## CsAsSe3 in P21, monoclinic
ML-r2SCAN+rVV10 and r2SCAN results
mean longitudinal optical phonon energy: 13.2 meV

## CsPrS2 in R-3m, rhombohedral
ML-r2SCAN+rVV10 and r2SCAN results
mean longitudinal optical phonon energy: 32.3 meV

## Cs6Ag3Ta2SbTe12 in Fddd, orthorhombic
ML-r²SCAN results
mean longitudinal optical phonon energy: 12.0 meV

## BaAl12O19 in P63mc, hexagonal
ML-r²SCAN results
mean longitudinal optical phonon energy: 83.5 meV